BaRa3La6Y2Ni4O20 [Cmcm] by ML-r²SCAN => predicted band gap 1.81 eV